# Estimates from a network trained on simulations for real and hypothetical materials (not simulated directly)

formula, space group, functional, result
SiO(SeO3), "P2_1/c, #14", ML-r2SCAN+U, vibrational contribution to the free energy at 600 K -12 meV/atom
Mg6NiV5, "C2/m, #12", ML-r2SCAN, total solar absorptance of an opaque surface 41.7 %
Ca2Au2SbP, P3m1, ML-r2SCAN, interband contribution to ε_2 at 2 eV 18.5
Ga8Te3S8O, "P-4m2, #115", ML-r2SCAN+rVV10, vibrational contribution to the free energy at 600 K -133 meV/atom